| formula | space group | functional | shear modulus μ [GPa] |
|---|---|---|---|
| Bi3Sn3Ca10 | P-62m | ML-r2SCAN+rVV10 | 28.2 |